Calculated results with some random noise added

Crystal, System, Method, Result
wurtzite GaN, Fe_Ga-V_N pair, approximate HSE06, pair binding energy (Fe_Ga(0) + v_N(+3) → Fe_Ga–v_N(+3)) -0.12 eV
silicon, zinc substituting for silicon next to a chromium atom at an interstitial site, approximate HSE06, energy released by the reaction Zn_Si(-2) + Cr_i(+1) → Zn_Si–Cr_i(-1) 1.41 eV
polar orthorhombic HfO2, C on O's site next to N on O's site, approximate HSE06, charge-conserving binding energy for C_O(0) + N_O(-1) → C_O–N_O(-1) 0.95 eV